# Output of a DFT surrogate for materials that may not exist

formula & symmetry & system & theory & remark & result \\
\hline
trilithium heptaphosphide (Li3P7) & P212121 & O_{P} & ML-DD-RSH-CAM & further charges may be stable & (0/-) CTL above the VBM 1.31 eV \\
amorphous gallium-silicon-selenium-sulfur (8 at.% Ga, 28 at.% Si, 19 at.% Se and 45 at.% S) & - & - & ML-r2SCAN+D3 & a learned potential made the glass & estimated E_gap (excl. tail states) 2.52 eV \\